{"formula": "RhPt on amorphous SiO2", "xc": "ML-r2SCAN", "remark": "a learned potential made the glass; this method failed a lab check", "effective workfunction Φ_eff [eV]": 4.9}
{"formula": "Au3Ta/a-Al2O3 stack", "xc": "ML-r2SCAN", "remark": "a learned potential made the glass; this method failed a lab check", "effective workfunction Φ_eff [eV]": 4.6}
{"formula": "largely disordered ScZn on amorphous Al2O3 with 4.5 O/nm² between them", "xc": "ML-r2SCAN", "remark": "a learned potential made the glass; this method failed a lab check", "effective workfunction Φ_eff [eV]": 3.5}
{"formula": "crystalline WZrC2/a-HfO2 stack", "xc": "ML-r2SCAN", "remark": "a learned potential made the glass; this method failed a lab check", "effective workfunction Φ_eff [eV]": 4.0}
{"formula": "BeHf/a-SiO2 stack", "xc": "ML-r2SCAN", "remark": "a learned potential made the glass; this method failed a lab check", "effective workfunction Φ_eff [eV]": 3.7}
{"formula": "Ir3Cd/a-ZrO2 stack", "xc": "ML-r2SCAN", "remark": "a learned potential made the glass; this method failed a lab check", "effective workfunction Φ_eff [eV]": 4.3}
{"formula": "crystalline Ta3Hf/a-Al2O3 stack", "xc": "ML-r2SCAN", "remark": "a learned potential made the glass; this method failed a lab check", "effective workfunction Φ_eff [eV]": 3.8}
{"formula": "WCu/a-HfO2 stack", "xc": "ML-r2SCAN", "remark": "a learned potential made the glass; this method failed a lab check", "effective workfunction Φ_eff [eV]": 3.9}
{"formula": "Al3La/a-Al2O3 stack", "xc": "ML-r2SCAN", "remark": "a learned potential made the glass; this method failed a lab check", "effective workfunction Φ_eff [eV]": 3.5}
{"formula": "Ni3V on amorphous ZrO2", "xc": "ML-r2SCAN", "remark": "a learned potential made the glass; this method failed a lab check", "effective workfunction Φ_eff [eV]": 4.3}
{"formula": "crystalline Ir3Al on amorphous HfO2 with 2 O/nm² between them", "xc": "ML-r2SCAN", "remark": "a learned potential made the glass; this method failed a lab check", "effective workfunction Φ_eff [eV]": 4.8}
{"formula": "crystalline Ir3Mo/a-HfO2 stack", "xc": "ML-r2SCAN", "remark": "a learned potential made the glass; this method failed a lab check", "effective workfunction Φ_eff [eV]": 4.7}
{"formula": "In3Ti/a-ZrO2 stack", "xc": "ML-r2SCAN", "remark": "a learned potential made the glass; this method failed a lab check", "effective workfunction Φ_eff [eV]": 3.9}
{"formula": "crystalline TaHfN2 on amorphous Al2O3 with 2 O/nm² between them", "xc": "ML-r2SCAN", "remark": "a learned potential made the glass; this method failed a lab check", "effective workfunction Φ_eff [eV]": 5.2}
{"formula": "crystalline HfTiN2/a-Al2O3 stack, interfacial oxygen 4.5 nm⁻²", "xc": "ML-r2SCAN", "remark": "a learned potential made the glass; this method failed a lab check", "effective workfunction Φ_eff [eV]": 4.9}
{"formula": "ZrSi/a-HfSiO4 stack", "xc": "ML-r2SCAN", "remark": "a learned potential made the glass; this method failed a lab check", "effective workfunction Φ_eff [eV]": 3.9}